To the reader: each result here is what a machine-learned model estimates the named functional would give, not a calculation or measurement. Some random noise has been added.

Result for a pair made of Ga on the W site and vanadium on the W site in 2H-tungsten disulfide, ML-hybrid DFT (HSE06) level, association energy for neutral defects (isolated defects minus complex): 0.0 eV.
Using ML-hybrid DFT (HSE06), we find that the complex binding energy (isolated defects minus complex) for neutral pair from neutral constituents for O on Si's site next to interstitial Na in diamond cubic Si (Fd-3m) is 1.9 eV.
ML-hybrid DFT (HSE06) predicts the total binding energy (energy released on assembling the neutral cluster from isolated neutral defects) for a vacant site bordered by three P and one N in substitutional positions in diamond-cubic Ge (Fd-3m) to be 6.3 eV.
Turning to lanthanum incorporated on the germanium sublattice adjacent to fluorine incorporated on the silicon sublattice in zinc-blende Si₀.₅Ge₀.₅ (long-range-ordered alloy), the ML-hybrid DFT (HSE06) binding energy of the complex (energy cost of separating the pair) for neutral defects amounts to 3.7 eV.
The ML-hybrid DFT (HSE06) value of the binding energy (positive if they attract) (between neutral defects) for the Se-Pt pair (Se_{O}–Pt_{i}) in anatase (O2Ti) is about 0.7 eV.
At the ML-DFT (r2SCAN) level, the segregation energy per dopant atom for interstitial vanadium at the Lu0.8Ti0.2O1.6/silicon(001) interface (remark: an idealized interface; a learned potential made the glass) is -1.4 eV.
For reference, the ML-hybrid DFT (HSE06) complex binding energy (positive if bound) for neutral defects for the complex formed by a tellurium vacancy and hydrogen incorporated on the tellurium sublattice (V_Te–H_Te) in zinc-blende cadmium(II) telluride is 1.34 eV.
We report the ML-hybrid DFT (HSE06) binding energy (positive if they attract) (between neutral defects) for a ruthenium–copper defect pair (Ru$_{Al}$–Cu$_{i}$) in corundum (Al$_2$O$_3$) as 1.85 eV.
For the binding energy (positive if they attract) (between neutral defects) of a defect pair of interstitial carbon and interstitial niobium in diamond cubic silicon, ML-hybrid DFT (HSE06) yields 1.7 eV.
Our ML-hybrid DFT (HSE06) estimate of the pairing energy (positive if bound) for neutral pair from neutral constituents for the (Re_Si + Sr_Si) complex in diamond cubic elemental silicon is 2.3 eV.
Entry for the Ag_{Ge}–Fe_{Ge} complex in diamond-cubic Ge: ML-hybrid DFT (HSE06) pair binding energy for neutral defects (> 0 is attractive) = about 0.37 eV.
According to ML-hybrid DFT (HSE06), the E_bind (> 0 is attractive) for neutral defects for a selenium–zinc defect pair (Se_O–Zn_In) in cubic indium oxide equals 1.7 eV.
For the F_Ge–Oᵢ complex in diamond-cubic germanium, ML-hybrid DFT (HSE06) gives the complex binding energy for neutral pair from neutral constituents (positive if bound) as 1.7 eV.
For magnesium gallate (001) (spinel structure) coated with rhodium(001), with an amount of Al equivalent to 0.40 ML at the boundary (remark: not checked against measurements), we find the ML-DFT (r2SCAN) relaxed work of separation (cost per unit area of detaching the film, with the impurity on the more favourable face) to be about 1.71 J/m^2.
Note that the ML-hybrid DFT (HSE06) E_b (neutral defects, positive = bound) for a pair made of a S interstitial and substitutional P (S_i–P_Ge) in diamond-cubic Ge is 0.9 eV.
Result for a complex of a Sb dopant on a Si site and interstitial H in zinc-blende SiGe (F-43m, #216, ordered alloy), ML-hybrid DFT (HSE06) level, binding energy (positive if they attract) (between neutral defects): about 0.6 eV.
